V₄BeC₃N₂ (space group No. 160) / ML-r2SCAN meta-GGA / electrical resistivity at 300 K: 42.9 μΩ-cm
YZn (space group Pm-3m) / ML-r2SCAN meta-GGA / electrical resistivity at 300 K: 36.5 μΩ-cm
Li₃CeB₁₂ (space group No. 65) / ML-r2SCAN meta-GGA / electrical resistivity at 300 K: 30.6 μΩ-cm
OsIr₂ (space group No. 63) / ML-r2SCAN meta-GGA / electrical resistivity at 300 K: 8.4 μΩ-cm